Output of a DFT surrogate for materials that may not exist (not first-principles results):

Crystal  Symmetry  Case  Method  Heat capacity weighted anharmonic linewidth percent of frequency
Sm3Si2O8Cl  #62  for T = 300 K  ML-DFT (r2SCAN)  1.82
MnTi4(PO4)6  #2  for T = 300 K  ML-r²SCAN+U  3.29
ZnIn2Ga2Ir2Se10  #9  for T = 300 K  ML-r²SCAN+rVV10  1.45
Ni2Ti3O8  P21  at 300 K  ML-r²SCAN+U  2.43
MgI2  #164  for T = 300 K  ML-r²SCAN+rVV10  3.60
MnCuSiAuSe4  #4  for T = 300 K  ML-DFT (r2SCAN)  4.57
CsCoPO4  P-1  at 300 K  ML-r²SCAN+U  5.19
BaHfWO6  #163  for T = 300 K  ML-DFT (r2SCAN)  3.00